Estimates, from a fitted model

Columns: ML-estimated fundamental gap [eV]; ML-estimated enthalpy of formation [eV/atom]; ML-estimated Debye temperature [kelvins]; ML-estimated static dielectric constant
PrTa0.9Nb0.1Cl4, 1.61, -1.98, 193, 9.7
BBr0.6Cl2.4, 5.43, -1.00, 128, 3.34
TeFe0.48Ni0.52O3, 3.09, -1.25, 334, 11.7
TlPS4, 2.47, -0.33, 172, 11.8
Na0.9Cu0.1In5S8 (Fd-3m), 2.01, -0.81, 246, 14.4
NaYGeO4, 5.26, -2.78, 436, 9.0
Cs2SnI5Cl, 1.48, -1.17, 101, 8.1
Cd0.25Mn0.75Te, 2.07, -0.50, 155, 10.5
Tl3VO4 (thallium(I) orthovanadate), 2.56, -1.55, 156, 18.8
Si0.25Ge0.75O2 (Pbcn), 5.36, -2.23, 808, 13.2
Al2Hg2Se3Te2, 1.72, -0.58, 166, 14.4
ReOSe, 1.02, -0.93, 341, 18.4
Na0.4Cu0.6In5S8, 1.77, -0.74, 250, 15.8
Ag3As0.55Sb0.45S3, 1.92, -0.18, 135, 22.8
Ag0.85Li0.15CrSe2 (R3m), 0.59, -0.58, 192, 18.5
LiTbSe4, 1.53, -1.30, 245, 14.6